Rough figures, taken from calculations and perturbed at random.

Entry for Bi in place of P at the interface of In0.5Al0.5P on In0.5Ga0.5P(001) (1.55×10¹⁴ per cm²): approximate r²SCAN shift of the VBO and CBO (In₀.₅Al₀.₅P − In₀.₅Ga₀.₅P) = -0.02 eV.
According to approximate r2SCAN (VASP, relaxed, force limit: 0.01), the segregation energy E_seg from the bulk for P for Si in plane 1 (site 3, with 1 Ti, 1 Ge and 2 Si as neighbours) at a contact of amorphous Ti0.50(Si,Ge)0.50 on Si0.5Ge0.5, sample 1 equals about -1.04 eV.
For a substitutional Al impurity (Ga or In site) at the In₀.₂₅Ga₀.₇₅N/GaN(0001) interface (2.85×10¹⁴ cm⁻²), we find the approximate HSE06 partition energy E_part (in In₀.₂₅Ga₀.₇₅N − in GaN) to be -0.01 eV.
We report the approximate r²SCAN (0/-) charge transition level above the VBM for S on C's site next to interstitial H in C (Fd-3m) as 4.53 eV.
Approximate r2SCAN+rVV10 with HSE06 band edges predicts the barrier height for electrons going from CaCd₂P₂ to Ba₂Bi₂O₅ for P2₁/c Ba₂Bi₂O₅ (101̄) grown on P3̄m1 CaCd₂P₂ (0001) to be about -0.47 eV.
In approximate HSE06, the ΔE (substituting for Si in Si atomic layer 2, relative to the main interface site) associated with P in place of Ge or Si at the interface of Si0.5Ge0.5 on Si(001) (1.69×10¹⁴ per cm²) (remark: the alloy is an ordered stand-in) is 0.07 eV.
Result for the TaC (100)/single-layer WSSe (S side down) contact, approximate r2SCAN+rVV10 level, rigid work of separation: 0.82 J/m^2.
If approximate r²SCAN is used for the nickel–vacancy pair moving on the copper sublattice in Cu, the resulting activation energy of diffusion is 2.25 eV.
The binding energy Eb (energy released on pairing) for (C_O–Cuᵢ)•• formed from C_O• + Cuᵢ• obtained with approximate r²SCAN for the carbon-copper pair (C_O–Cuᵢ) in alpha-quartz SiO₂ is 1.0 eV.
Our approximate r²SCAN estimate of the segregation energy from bulk Si for Sb substituting for Ge or Si at the Si/Si₀.₇₅Ge₀.₂₅(001) interface (1.66×10¹⁴ cm⁻²) (remark: the alloy is an ordered stand-in) is -0.03 eV.
Next is P4/mmm BaNb4O6(100) on Pna21 BiInO3(110) (remark: this method failed a lab check: a barrier's change between two metals on one substrate), where approximate r2SCAN+rVV10 with HSE06 band edges puts the hole injection barrier at 2.21 eV.
Note that the approximate r²SCAN site energy inside Si₀.₇₅Ge₀.₂₅ with respect to that inside Si for the Br interstitial at the interface between Si₀.₇₅Ge₀.₂₅ and the Si(110) substrate (1.19×10¹⁴ cm⁻²) (remark: another sort of site lies lower; the alloy is an ordered stand-in) is -0.22 eV.
For the boron-boron pair (B_Ge–B_Ge) in zinc-blende SiGe (compositionally ordered alloy), we find the approximate HSE06 binding energy Eb (energy released on pairing) for neutral defects to be -0.9 eV.
